# Properties predicted by machine learning for real and hypothetical materials (not first-principles results)

crystal	space group	method	incompressibility K [GPa]
BeIr4Ni12	Im-3, #204	ML-r²SCAN+rVV10	235
HfTi5Rh6	Immm, #71	ML-r2SCAN meta-GGA	200
Ti3CuS	Cmcm	ML-r²SCAN+rVV10	138
Mo2RhB2	Immm, #71	ML-r2SCAN meta-GGA	312